{"compound": "antimony(III) oxide", "space_group": "Ia-3", "system": "native antimony interstitial (Sb(i))", "method": "ML-r2SCAN with HSE06 band edges", "remark": "further charges may be stable", "transition level above valence band (+1/0) [eV]": 2.01}
{"compound": "SrSe", "space_group": "Fm-3m", "system": "interstitial Sr", "method": "ML-HSE06", "remark": "further charges may be stable", "transition level above valence band (+1/0) [eV]": 3.03}
{"compound": "scandium formate", "space_group": "Cmcm", "system": "substitutional neodymium impurity at the hydrogen site", "method": "ML-HSE06", "remark": "further charges may be stable; 4f levels left out", "transition level above valence band (+1/0) [eV]": 3.12}
{"compound": "Y3AlO6", "space_group": "Cmc2_1", "system": "native aluminum interstitial (Al(i))", "method": "ML-HSE06", "remark": "further charges may be stable", "transition level above valence band (+1/0) [eV]": 5.26}
{"compound": "yttria", "space_group": "P-3m1", "system": "hafnium atom occupying an yttrium lattice site (Hf(Y))", "method": "ML-HSE06", "remark": "further charges may be stable", "transition level above valence band (+1/0) [eV]": 5.24}
{"compound": "scandia", "space_group": "Ia-3", "system": "chlorine atom occupying an oxygen lattice site (Cl(O))", "method": "ML-HSE06", "remark": "further charges may be stable", "transition level above valence band (+1/0) [eV]": 5.03}
{"compound": "BeIn2SiS4", "space_group": "P-1", "system": "fluorine atom occupying a sulfur lattice site (F(S))", "method": "ML-r2SCAN with HSE06 band edges", "remark": "further charges may be stable", "transition level above valence band (+1/0) [eV]": 1.28}
{"compound": "K2Ra2BaO4", "space_group": "Cm", "system": "silicon atom occupying a radium lattice site (Si(Ra))", "method": "ML-HSE06", "remark": "further charges may be stable", "transition level above valence band (+1/0) [eV]": 2.79}
{"compound": "NaCd2AlS4", "space_group": "I-4c2", "system": "sulfur on the sodium site (S(Na))", "method": "ML-HSE06", "remark": "further charges may be stable", "transition level above valence band (+1/0) [eV]": 1.08}
{"compound": "CdGeAsP", "space_group": "Cc", "system": "Sb on Ge's site", "method": "ML-DD-RSH-CAM", "remark": "further charges may be stable", "transition level above valence band (+1/0) [eV]": 1.12}
{"compound": "Mg2CdSe3", "space_group": "Cc", "system": "Er on Mg's site", "method": "ML-r2SCAN+rVV10 with HSE06 band edges", "remark": "further charges may be stable; 4f levels left out", "transition level above valence band (+1/0) [eV]": 2.82}
{"compound": "PuTiO4", "space_group": "I4_1/a", "system": "titanium on the plutonium site (Ti(Pu))", "method": "ML-HSE06", "remark": "further charges may be stable", "transition level above valence band (+1/0) [eV]": 0.61}